Estimated by a model fitted to DFT

{"compound": "cubic LaNi2 (100) on top of orthorhombic Ru4Si3 (001)", "method": "surrogate r2SCAN+rVV10", "work of separation [J/m²]": 3.5}
{"compound": "hexagonal ScB2 (0001) on top of orthorhombic PdGe (011)", "method": "surrogate r2SCAN+rVV10", "work of separation [J/m²]": 3.1}